Output of a DFT surrogate for materials that may not exist (not first-principles results).

Within an ML model of a dielectric-dependent hybrid+SOC, KTaO3/LaGa0.5Sc0.5O3 on SrTiO3(001) (remark: this method failed a lab check) is found to have a valence band discontinuity ΔE$_v$ (positive if higher in KTaO$_3$) of -0.17 eV. a β-Al$_{0.75}$In$_{0.5}$Ga$_{0.75}$O$_3$/β-Ga$_{0.5}$Al$_{1.5}$O$_3$ heterostructure, (010) orientation, at the in-plane lattice constant of β-Ga$_2$O$_3$ was studied in an ML model of a dielectric-dependent hybrid+SOC (remark: this method failed a lab check), where its valence band discontinuity ΔE$_v$ (positive if higher in β-Al$_{0.75}$In$_{0.5}$Ga$_{0.75}$O$_3$) equals 0.18 eV. a NaSb$_{0.5}$Ta$_{0.5}$O$_3$/SrSnO$_3$ heterostructure, (001) orientation, at the in-plane lattice constant of KTaO$_3$ was studied in an ML model of a dielectric-dependent hybrid+SOC (remark: this method failed a lab check), where its valence band discontinuity ΔE$_v$ (positive if higher in NaTa$_{0.5}$Sb$_{0.5}$O$_3$) equals 0.18 eV. a PbTiO$_3$/LaY$_{0.75}$Al$_{0.25}$O$_3$ heterostructure, (001) orientation, at the in-plane lattice constant of Sr$_{0.5}$Ca$_{0.5}$HfO$_3$ was studied in an ML model of a dielectric-dependent hybrid+SOC (remark: this method failed a lab check), where its valence band discontinuity ΔE$_v$ (positive if higher in PbTiO$_3$) equals 1.10 eV. a Ca$_{0.5}$Sr$_{0.5}$HfO$_3$/PbTi$_{0.25}$Hf$_{0.75}$O$_3$ heterostructure, (001) orientation, at the in-plane lattice constant of BiSc$_{0.75}$Lu$_{0.25}$O$_3$ was studied in an ML model of a dielectric-dependent hybrid+SOC (remark: this method failed a lab check), where its valence band discontinuity ΔE$_v$ (positive if higher in Sr$_{0.5}$Ca$_{0.5}$HfO$_3$) equals -1.31 eV. a PbSnO$_3$/AgTaO$_3$ heterostructure, (001) orientation, at the in-plane lattice constant of LaSc$_{0.25}$In$_{0.75}$O$_3$ was studied in an ML model of a dielectric-dependent hybrid+SOC (remark: this method failed a lab check), where its valence band discontinuity ΔE$_v$ (positive if higher in PbSnO$_3$) equals -0.08 eV. a BaZrO$_3$/LaInO$_3$ heterostructure, (001) orientation, at the in-plane lattice constant of Ba$_{0.5}$Pb$_{0.5}$SnO$_3$ was studied in an ML model of a dielectric-dependent hybrid+SOC (remark: this method failed a lab check), where its valence band discontinuity ΔE$_v$ (positive if higher in BaZrO$_3$) equals -0.45 eV. Within an ML model of a dielectric-dependent hybrid+SOC, β-Al0.25In0.25Ga1.5O3/β-Al0.75Ga1.25O3 on β-Al0.5Ga1.5O3(001) (remark: this method failed a lab check) is found to have a valence band discontinuity ΔE$_v$ (positive if higher in β-Al$_{0.25}$In$_{0.25}$Ga$_{1.5}$O$_3$) of 0.10 eV. Within an ML model of a dielectric-dependent hybrid+SOC, KTaO3/NaTaO3 on SrZr0.75Ge0.25O3(001) (remark: this method failed a lab check) is found to have a valence band discontinuity ΔE$_v$ (positive if higher in KTaO$_3$) of 0.03 eV. Within an ML model of a dielectric-dependent hybrid+SOC, a KNb$_{0.25}$Ta$_{0.75}$O$_3$/Na$_{0.5}$K$_{0.5}$TaO$_3$ heterostructure, (001) orientation, at the in-plane lattice constant of SrTiO$_3$ (remark: this method failed a lab check) is found to have a valence band discontinuity ΔE$_v$ (positive if higher in KTa$_{0.75}$Nb$_{0.25}$O$_3$) of 0.05 eV. Within an ML model of a dielectric-dependent hybrid+SOC, a β-Ga$_{1.75}$Al$_{0.25}$O$_3$/β-Ga$_2$O$_3$ heterostructure, (010) orientation, at the in-plane lattice constant of β-Al$_{1.25}$In$_{0.25}$Ga$_{0.5}$O$_3$ (remark: this method failed a lab check) is found to have a valence band discontinuity ΔE$_v$ (positive if higher in β-Al$_{0.25}$Ga$_{1.75}$O$_3$) of 0.03 eV. Within an ML model of a dielectric-dependent hybrid+SOC, a CaSnO$_3$/Sr$_{0.5}$Ba$_{0.5}$TiO$_3$ heterostructure, (001) orientation, at the in-plane lattice constant of AgTaO$_3$ (remark: this method failed a lab check) is found to have a valence band discontinuity ΔE$_v$ (positive if higher in CaSnO$_3$) of -1.16 eV. Within an ML model of a dielectric-dependent hybrid+SOC, β-Al0.5In0.25Ga1.25O3/β-Al1.5Ga0.5O3 on β-Al0.75In0.5Ga0.75O3(010) (remark: this method failed a lab check) is found to have a valence band discontinuity ΔE$_v$ (positive if higher in β-Al$_{0.5}$In$_{0.25}$Ga$_{1.25}$O$_3$) of 0.24 eV. a β-In$_{0.5}$Al$_{0.5}$GaO$_3$/β-Ga$_{1.75}$Al$_{0.25}$O$_3$ heterostructure, (001) orientation, at the in-plane lattice constant of β-Al$_{0.5}$Ga$_{1.5}$O$_3$ was studied in an ML model of a dielectric-dependent hybrid+SOC (remark: this method failed a lab check), where its valence band discontinuity ΔE$_v$ (positive if higher in β-Al$_{0.5}$In$_{0.5}$GaO$_3$) equals 0.28 eV. SrZr0.5Hf0.5O3/Ba0.5Ca0.5Sn0.75Ti0.25O3 on Ba0.5Ca0.5TiO3(001) was studied in an ML model of a dielectric-dependent hybrid+SOC (remark: this method failed a lab check), where its valence band discontinuity ΔE$_v$ (positive if higher in SrZr$_{0.5}$Hf$_{0.5}$O$_3$) equals 0.15 eV. Within an ML model of a dielectric-dependent hybrid+SOC, a Bi$_{0.5}$La$_{0.5}$ScO$_3$/SrTi$_{0.25}$Sn$_{0.75}$O$_3$ heterostructure, (001) orientation, at the in-plane lattice constant of Ba$_{0.5}$Pb$_{0.5}$SnO$_3$ (remark: this method failed a lab check) is found to have a valence band discontinuity ΔE$_v$ (positive if higher in La$_{0.5}$Bi$_{0.5}$ScO$_3$) of 0.97 eV.